A fitted model's guesses for possibly hypothetical materials

CdIrMg2 (P4/mmm, No. 123) | ML-DFT (r2SCAN) | volume: 17.6 Å³ per atom